Crystal & Space group & Case & Functional & Ionization energy [eV] \\
\hline
TeSe2 & P1 & (1-20) surface & ML-r²SCAN+rVV10 & 5.24 \\
PbGeO2 & P21/c & (010) surface & ML-r²SCAN+rVV10 & 4.90 \\
LiPO2F2 & C2/c & (11-1) surface & ML-r2SCAN meta-GGA & 8.24 \\
La$_3$Y$_3$UO$_{12}$ (100) surface & P2$_1$/c, no. 14 & - & ML-r²SCAN+rVV10 & 5.29 \\
Mg5Ge2Si3N10 & P21 & (001) surface & ML-r2SCAN meta-GGA & 4.92 \\
LuGaHfO$_5$ (10$\bar{1}$1) surface & R32, no. 155 & - & ML-r2SCAN meta-GGA & 6.53 \\
CsTaMoN4 & R-3m & (0001) surface & ML-r²SCAN+rVV10 & 3.65 \\
ScCoO3 & C2/c & (11-2) surface & ML-r2SCAN meta-GGA & 5.48 \\